Surrogate-model predictions

ML-predicted r2SCAN+rVV10 gives the Fm-3m ScSe(100)/Pnma Ru2Si(100) interface a work of separation of 3.1 J/m².
ML-predicted r2SCAN+rVV10 gives the P63mc BeO(0001)A/R-3 NaBiO3(0001) interface a work of separation of 1.5 J/m².
ML-predicted r2SCAN+rVV10 gives the Im-3m Na(110)/Pnma AlO2H(100) interface (remark: this method failed a lab check: work of separation) a work of separation of 0.4 J/m².
ML-predicted r2SCAN+rVV10 predicts that the I4/mcm Co2B(101)/Pnma Ru4Si3(001) interface has a work of separation of 4.1 J/m².
ML-predicted r2SCAN+rVV10 predicts that LaGaO3(010) with a Be(0001) overlayer (remark: this method failed a lab check: a work of adhesion's change between two substrates) has a work of separation of 2.1 J/m².
ML-predicted r2SCAN+rVV10 gives Pm-3m Ni3Ge(100) on Pm-3m SrMg(100) a work of separation of 3 J/m².
ML-predicted r2SCAN+rVV10 predicts that the Fd-3m LaNi2(100)/R-3m PtCoO2(0001) interface has a work of separation of 4.9 J/m².
ML-predicted r2SCAN+rVV10 predicts that the I4/mcm Ir3Si(101)/Fd-3m YIr2(111) interface has a work of separation of 4.5 J/m².
ML-predicted r2SCAN+rVV10 gives the Pm-3m CsBr(100)/I-42d CdSiAs2(101) interface a work of separation of 0.4 J/m².
ML-predicted r2SCAN+rVV10 predicts that the R-3c GaF3(01-12)/P42/mnm RuIn3(001) interface has a work of separation of 0.9 J/m².
ML-predicted r2SCAN+rVV10 gives R-3c AlF3(0001) on I4/mmm Sr4P2O(101) a work of separation of 1.9 J/m².
ML-predicted r2SCAN+rVV10 predicts that the Fd-3m LaNi2(111)/P42/mnm RuO2(100) interface has a work of separation of 3.6 J/m².
ML-predicted r2SCAN+rVV10 predicts that the Fm-3m Na2Se(110)/P3221 CaIr2P2(10-10) interface has a work of separation of 1 J/m².
ML-predicted r2SCAN+rVV10 gives the P6422 TaSi2(10-10)/Fd-3m YPt2(110) interface a work of separation of 3.7 J/m².
ML-predicted r2SCAN+rVV10 predicts that I4/mcm Pt3Ge(101) on Fm-3m Co2MnGa(100) has a work of separation of 4.1 J/m².
ML-predicted r2SCAN+rVV10 gives Fm-3m Ag(111) on Pm-3m SmRh(100) a work of separation of 2.7 J/m².
ML-predicted r2SCAN+rVV10 gives the Pmmn Cu3Sn(100)/Fm-3m ThO2(111) interface (remark: this method failed a lab check: work of separation) a work of separation of 0.7 J/m².
ML-predicted r2SCAN+rVV10 gives the R-3m MoB2(10-11)/R-3m KTbS2(10-14) interface (remark: this method failed a lab check: work of separation) a work of separation of 1.5 J/m².
ML-predicted r2SCAN+rVV10 gives P21/c Pd7Se2(001) on P-43m Cu3VSe4(100) (remark: this method failed a lab check: work of separation) a work of separation of 1.4 J/m².
ML-predicted r2SCAN+rVV10 predicts that I4/mmm HfH2(101) on P63/mmc Hf(10-10) has a work of separation of 2.9 J/m².
ML-predicted r2SCAN+rVV10 gives the Pm-3m K3AuO(110)/R-3m RbNdS2(10-14) interface a work of separation of 0.5 J/m².
ML-predicted r2SCAN+rVV10 gives the I41/amd Sn(110)/P4/nmm ThOTe(001) interface (remark: this method failed a lab check: work of separation) a work of separation of 0.5 J/m².
ML-predicted r2SCAN+rVV10 predicts that the I4/mcm Ta2Ni(110)/Fm-3m PbF2(111) interface (remark: this method failed a lab check: work of separation) has a work of separation of 2.4 J/m².
ML-predicted r2SCAN+rVV10 predicts that the R-3m CaCN2(01-12)/I41/a SrAu2O4(112) interface has a work of separation of 1 J/m².